Estimates, from a fitted model

# ML-estimated bulk modulus [GPa]
As$_{2}$S$_{3}$O$_{14}$ (Pna2$_{1}$): 39
YOI (yttrium oxide iodide): 38
CrIrOs (P-62m): 320
Ta$_{3}$Te: 180
EuO0.0092Te0.9108: 40
HfNb2N: 210
CrS$_{2}$ (chromium disulfide) (C2/m): 54
P(V$_{3}$S$_{4}$)$_{2}$: 100
K0.64Na0.36MgF3: 70
Na$_{3}$Zn$_{3}$Cr$_{2}$Sb$_{7}$: 38
Pr3ZnSb5: 67
LuPd2.5Rh0.5B0.35: 160
Co$_{2}$O$_{3}$ (dicobalt trioxide): 240
Ce$_{5}$B$_{4}$C$_{22}$: 110
LaPd$_{0.04}$Co$_{0.96}$O$_{3}$: 150
Tb3WBr3O6: 90
SmNi2CO2: 150
Ta0.9Al0.1: 200
Cd$_{2}$ZnSb$_{2}$: 46
Mg3Mn2H6S2O12: 60
La$_{3}$HfO$_{7}$ (P2$_{1}$2$_{1}$2$_{1}$): 130
As$_{2}$SO$_{4}$: 18
MnNiS (P6$_{3}$/mmc): 90
Ca$_{3}$Si: 32
Ho4P2O11: 150
Ca11V6O26: 74
InCl$_{3}$ (indium trichloride): 13
K$_{2}$Rb$_{3}$InO$_{4}$ (Pnnm): 36
KCl3: 11
Zr$_{0.55}$Ti$_{0.45}$: 90
SbRuO4: 220
Yb$_{6}$FeSb$_{2}$: 44